A fitted model's guesses for possibly hypothetical materials (not first-principles results)

We ran ML-r²SCAN on the interface between Ti3Ba and a-HfO2, with 7 O/nm² at the interface (remark: a learned potential made the glass) and found that its unrelaxed work of separation is 2.79 J/m².